a Rh3Al gate on amorphous Al2O3 was studied in ML-r2SCAN meta-GGA (remark: a learned potential made the glass; this method failed a lab check), where its effective work function equals 4.62 eV.
a-Al0.96B0.04O0.6N0.6 was studied in ML-r2SCAN+rVV10 (remark: a learned potential made the glass), where its density equals 3.05 g/cm³.
Within ML-r2SCAN meta-GGA, AlScLa in No. 139 is found to have a shear modulus of 28.2 GPa.
YPtSb (110) on AlSb (111)B, fit 2 was studied in ML-r2SCAN+rVV10 with HSE06 band edges, where its valence offset (film less substrate) equals 0.81 eV.